Estimates, from a fitted model

Columns: ML-estimated band gap [eV]; ML-estimated linear thermal expansion coefficient [ppm/K]
Mg0.405Sr0.336Ba0.0777Ca0.1813F2, 10.16 17
Nb2Hg3Se9, 1.44 14
CsRb4Se3, 2.32 33
InLuO3, 3.65 7.6
Ag0.65Ga0.615Ge0.075Si0.3S2, 3.02 9
ErO4S, 7.78 9
FeIrO7Tb2, 0.55 6.9
As2S0.15Te2.85, 0.74 19
AgO7PSe2, 3.89 15
NdO16P4PdSb, 2.39 8
Cs3Sb1.7Hg0.3Cl9, 2.84 35
CCe2Cl2, 0.72 16
Ba2CeO12Se3V, 2.74 14
Ge0.04Te0.06Pb0.94Se0.96, 0.23 19
Rb0.96K0.04MnSb (P4/nmm), 0.86 24
In2Na2Sb2Te7, 0.96 21
Ba2NdO6Ta, 4.36 7.2
Y2Mg0.98MnCu0.02O6, 2.21 10
PbBi0.17Sb1.83Te4, 0.24 18
Cs0.6Rb0.4SnI3, 1.39 32
B6ClRb3S10, 3.38 24
CsPb0.2Sn0.8I3, 1.28 30
PrSb3Te6, 0.33 16
Rb3Sb0.97As0.03, 0.96 39
Ba0.48Hg0.52Te, 1.08 16
CuIn3K2S6 (C2/c), 2.05 18
Br2Ga10O17Sr3 (C2/c), 4.42 9
CsSn0.78Ge0.22Br3, 1.89 28
BaF3Na, 10.09 28
CsSe4SiSm, 2.66 19
BiCuTe2, 0.29 16
Cs1.94K0.06TiBr2Cl4, 1.99 36